Crystal & Space group & Method & Vibrational free energy (50 K) [meV/atom] \\
\hline
rhombohedral AlIn2CrO6 & R3 & ML-r2SCAN+U & 72.1 \\